ML-r²SCAN with HSE06 band edges predicts that the Al_Zn defect in hexagonal ZnO in #186 (remark: further charges may be stable) has a (+/0) donor level above the valence band of 2.45 eV.